Estimates for ideal, clean interfaces

full-Heusler Co2MnGe(100)/cubic YIr2(100) interface by ML-predicted r2SCAN+rVV10 -> work per unit area to separate the interface into two free surfaces 4.02 J m⁻²
cubic K2Se(111)/anti-K2NiF4-type Ca4P2O(001) interface by ML-predicted r2SCAN+rVV10 -> work per unit area to separate the interface into two free surfaces 0.49 J m⁻²